According to ML-r2SCAN+rVV10, Pnma TaVO5(010) on Immm Rb2PtS2(011), fit 2 (remark: this method failed a lab check) has an ideal work of separation of 0.55 J m-2.
At the ML-r2SCAN+rVV10 level, a film of Sr₃GaN₃(0001) [P6₃/m] on BaF₂(111) [Fm3̄m] (remark: this method failed a lab check) shows an ideal work of separation of 0.70 J m-2.
According to ML-r2SCAN+rVV10, a film of ZrO₂(100) [P4₂/nmc] on Cu₂O(110) [Pn3̄m], fit 2 (remark: this method failed a lab check) has an ideal work of separation of 1.79 J m-2.
According to ML-r2SCAN+rVV10, a film of V₂C(010) [Pbcn] on CaO(100) [Fm3̄m] (remark: this method failed a lab check) has an ideal work of separation of 1.59 J m-2.
According to ML-r2SCAN+rVV10, a film of CuAu₃(111) [Pm3̄m] on YSi₂(001) [I4₁/amd] (remark: this method failed a lab check) has an ideal work of separation of 2.44 J m-2.
According to ML-r2SCAN+rVV10, a film of MoC(101̄1) [P6̄m2] on ZrO₂(111) [Fm3̄m] (remark: this method failed a lab check) has an ideal work of separation of 1.86 J m-2.
At the ML-r2SCAN+rVV10 level, a film of YOF(0001) [R3̄m] on Nb₃Au(100) [Pm3̄n] (remark: this method failed a lab check) shows an ideal work of separation of 0.92 J m-2.
According to ML-r2SCAN+rVV10, a film of Ba₃W₂O₉(011̄2) [R3̄c] on ThGe(100) [Fm3̄m] (remark: this method failed a lab check) has an ideal work of separation of 0.82 J m-2.